According to ML-r2SCAN meta-GGA, Fe<sub>3</sub>Co<sub>2</sub>Ni<sub>3</sub>Rh<sub>4</sub> (space group Pmn2<sub>1</sub>) has an electron-phonon resistivity at 300 K of 8.8 micro-ohm cm.
At the ML-RPBE level, the (010) surface of DyTi6Sn6 (space group Cmcm) shows a RPBE adsorption energy of OH of -1.69 eV.
At the ML-r2SCAN meta-GGA level, Y<sub>2</sub>Mg<sub>7</sub>Ru<sub>14</sub>Se<sub>38</sub> (space group C2) shows an ε<sub>elec</sub> from r2SCAN of 14.3.
At the ML-r2SCAN+rVV10 with HSE06 band edges level, Y(0001) on Al2O3(0001) (corundum structure) shows an n-type Schottky barrier height of 3.21 eV.
According to ML-r2SCAN meta-GGA, a (110)-oriented Tb<sub>2</sub>PtAg surface (space group Fm-3m) has a work function φ of 3.24 eV.
At the ML-r2SCAN meta-GGA level, Pd<sub>5</sub>CuGe (space group P2<sub>1</sub>/m) shows a plasma frequency of 4.44 eV.
According to ML-r2SCAN+rVV10 with HSE06 band edges, the Co(0001)/Ca-terminated orthorhombic perovskite-type CaSnO<sub>3</sub>(010) interface has an n-type Schottky barrier height of 0.52 eV.
According to ML-HSE06 hybrid DFT, SrBr<sub>2</sub>F<sub>8</sub> (space group I-4) has an optical dielectric constant of 2.40.